Machine-learning estimates, not calculations

compound; space group; case; method; remark; result
alpha-Al2O3; -; Co_i–Zn_Al pair; ML-predicted HSE; shallow levels aren't counted; E_CBM - E(+1/+2) 6.79 eV
alpha-quartz SiO2; -; F_i–Cu_i pair; ML-estimated HSE; shallow levels aren't counted; E(-2/0) - E_VBM 6.74 eV
ZnTe; F-43m; migration of the iron interstitial, zinc-blende, triply positive; surrogate HSE; -; migration barrier 0.78 eV
diamond-cubic Ge; -; Co_i–S_Ge pair; estimated HSE; -; binding energy for S_Ge⁰ + Co_i⁺¹ ⇌ (S_Ge-Co_i)⁺¹ (energy released on pairing) 0.74 eV
diamond cubic Si; Fd-3m; Cu_i–Co_i pair; ML-estimated HSE; -; binding energy for neutral pair from neutral constituents (energy released on pairing) 0.64 eV
ordered Hf0.5Zr0.5O2; Pc; Sc_Hf–As_Zr pair, modeled as an ordered alloy; ML-estimated HSE; shallow levels aren't counted; E(-4/-2) - E_VBM 4.88 eV
m-ZrO2; -; Vac_Zr–Vac_O pair; estimated HSE; shallow levels aren't counted; E(0/+1) - E_VBM 1.59 eV
SiC; P63mc; Be migration by the interstitial mechanism, 4H, charge 0; surrogate HSE; -; migration barrier 1.56 eV
HfO2; P21/c; W migration by the interstitial mechanism, monoclinic, charge +6; ML-predicted r²SCAN; -; migration barrier 2.46 eV
TaN; P-6m2; diffusion of nitrogen-site boron via nitrogen vacancies, WC-type; ML-predicted r²SCAN; -; migration barrier 4.49 eV
zinc-blende InP; F-43m; Cd on In's site next to Mo on In's site; surrogate HSE; -; binding energy for Cd_In⁻¹ + Mo_In⁺² ⇌ (Cd_In-Mo_In)⁺¹ (energy released on pairing) 0.59 eV
MgO; Fm-3m; diffusion of magnesium-site antimony via magnesium vacancies, rock-salt, singly negative; ML-predicted r²SCAN; -; migration barrier 2.59 eV
wurtzite ZnO; -; Ta_Zn–Ag_Zn pair; surrogate HSE; -; binding energy for Ag_Zn⁻¹ + Ta_Zn⁺³ ⇌ (Ag_Zn-Ta_Zn)⁺² (energy released on pairing) 1.5 eV
bixbyite In2O3; Ia-3; Ga on In's site next to a vacancy of In; ML-predicted HSE; -; binding energy for Ga_In⁰ + Vac_In⁰ ⇌ (Ga_In-Vac_In)⁰ (energy released on pairing) 0.35 eV
wurtzite AlN; P63mc; P on N's site next to a vacancy of N; ML-estimated HSE; -; binding energy for P_N⁰ + Vac_N⁻² ⇌ (P_N-Vac_N)⁻² (energy released on pairing) 0.92 eV
HfSiO4; I41/amd; K on Hf's site next to a vacancy of Si; ML-HSE; -; binding energy for Fermi level at the valence band maximum (energy released on pairing) 2.15 eV
bixbyite Y2O3; -; Ga_O–Cd_Y pair; estimated HSE; -; binding energy for Cd_Y⁻¹ + Ga_O⁺⁵ ⇌ (Cd_Y-Ga_O)⁺⁴ (energy released on pairing) 2.77 eV
cubic BAs; F-43m; Be on B's site next to Cu on B's site; ML-HSE; -; binding energy for Be_B⁻¹ + Cu_B⁻¹ ⇌ (Be_B-Cu_B)⁻² (energy released on pairing) -0.25 eV
InGaZnO4; P2/m; defect pair of a vanadium interstitial defect and sodium at the zinc position, modeled as an ordered alloy; surrogate HSE; shallow levels aren't counted; E(0/+1) - E_VBM 2.84 eV
zinc-blende Si0.5Ge0.5; F-43m; Pd_Ge–Ni_Ge pair, modeled as an ordered alloy; surrogate HSE; shallow levels aren't counted; E_CBM - E(-1/0) 0.62 eV
GeO2; P3121; Lu migration by the interstitial mechanism, α-quartz, charge +1; estimated r²SCAN; -; migration barrier 0.92 eV
GaP; F-43m; migration of the fluorine interstitial, zinc-blende, singly positive; estimated HSE; -; migration barrier 1.96 eV
TiO2; P4_2/mnm; diffusion of oxygen-site selenium via oxygen vacancies, rutile, doubly positive; ML-HSE; -; migration barrier 1.85 eV
Si2N2O; Cmc2_1; migration of the germanium interstitial, orthorhombic, doubly negative; ML-predicted r²SCAN; -; migration barrier 1.03 eV